Read every value below as a machine-learned estimate of what the stated method would give, not as a calculation or measurement. Some random noise has been added.

Result for an interstitial Na atom paired with Ag substituting for Cd at nearest-neighbour distance in zinc-blende CdTe, ML-estimated HSE06 level, neutral binding energy (referenced to the two isolated neutral defects, positive if pairing is favoured): 1.75 eV.
Based on ML-estimated HSE06, the binding energy (energy released when two neutral defects form a neutral pair) for GaAs (F-43m) containing the Ni-on-Ga substitution and the Sr_Ga substitutional defect as nearest neighbours is estimated at 0.8 eV.
Note that the ML-estimated HSE06 neutral binding energy (referenced to the two isolated neutral defects, positive if pairing is favoured) for the first-neighbour pair formed by the Mn_i defect and Se at a site normally held by O in InGaZnO4 (P2/m) is about 0.0 eV.
The ML-estimated HSE06 number for the binding energy (cost of moving the two defects far apart, all species neutral) of InGaAs2 (P-4m2) containing one Ni atom in an interstitial position and Ca on the Ga sublattice as nearest neighbours is 0.8 eV.
If ML-estimated HSE06 is used for a single La atom replacing Ge in the first coordination shell of the vanadium interstitial in SiGe, ordered as zinc blende (the real alloy is random), the resulting binding energy (energy released when two neutral defects form a neutral pair) is 2.1 eV.
Result for the Na adatom paired with an adsorbed Pd atom at nearest-neighbour distance in monolayer MoS2, ML-estimated HSE06 level, pair dissociation energy (energy needed to split the neutral pair into isolated neutral defects): 1.8 eV.
Within ML-estimated HSE06, the binding energy (neutral pair relative to its separate neutral parts, positive if bound) for the first-neighbour pair formed by Cl substituting for O and Si occupying one Ti site in rutile TiO2 comes to 0.63 eV.
